Estimates, from a fitted model

Columns: ML-estimated bulk modulus K [GPa]; ML-estimated enthalpy of formation [eV/atom]; ML-estimated modulus of rigidity [gigapascals]; ML-estimated volume per atom [Å³]
CdSi2Os2 is 182, -0.22, 90, 15.26
Be3FeCl9 is 16.3, -1.51, 9, 22.9
RhCuFeAl is 167, -0.42, 64, 13.02
RbAlSn2B4F20 is 15.5, -2.98, 10, 14.13
ZnGeO3 (zinc metagermanate) is 195, -1.94, 64, 10.09
NaNb2C6 (space group Fd-3m) is 157, -0.16, 90, 11.23
SiZn2H2S5 is 39.3, -0.76, 19, 18.95
Zn0.88Ni0.12O is 146, -1.74, 45, 11.71
Na0.85Li0.15 is 7.3, 0.00, 2.4, 36.2
Se3Sb7 is 45.5, -0.14, 22, 28.4
Y3TmO6 is 148, -3.94, 67, 14.76
NaB2O4 (space group P21/c) is 36.5, -2.52, 22, 11.08
PrCoSi3 is 113, -0.66, 72, 16.48
Pd(RuSb3)4 is 107, -0.25, 55, 22.3
Gd0.95Yb0.05Pd3B0.35 is 147, -0.80, 48, 16.20
SLi3 is 35.2, -1.20, 27, 14.61
Rb2Fe2O3 (space group Pnma) is 43.6, -1.58, 18, 18.16
Rb2Mn2Te2Pb2S3 is 26.6, -0.84, 15, 30.0
KNiH3 is 44.8, -0.20, 30, 10.32
Ta0.6Nb0.4N0.927 (space group P-6m2) is 352, -1.28, 250, 10.79
MgZr2O5 is 156, -3.62, 77, 12.48
PrCu6.58Zr5.42 is 99, -0.19, 34, 18.06
Ba2TiIrO6 is 168, -2.63, 65, 13.13
K4Al2Cd5Te10 is 20.2, -0.78, 10, 33.8
Sr2ZnFe2As2O2 is 71, -1.46, 45, 17.16
CrSbS (space group P21/c) is 58, -0.51, 37, 20.4
Zr0.94Lu0.06 is 88, -0.06, 36, 23.7
HgTe0.2S0.8 (space group F-43m) is 58, -0.20, 15, 26.6
Ga1.9Pb0.1O3 is 184, -2.19, 76, 10.68
Ti3Si0.23Ge0.77C2 (space group P63/mmc) is 181, -0.90, 130, 12.19
BaTb2Mg2As2P2 is 56, -1.31, 39, 24.8
La3Gd3Mn2Zn6O17 is 141, -2.78, 63, 12.62